(1 0 0)-oriented BeGeN2 surface [Pna2_1], from the bulk band edges by ML-r2SCAN -> E_vac − E_VBM 6.37 eV
(1 0 0)-oriented Zn2Ge3O8 surface [C2/m], from the bulk band edges by ML-r2SCAN -> E_vac − E_VBM 6.60 eV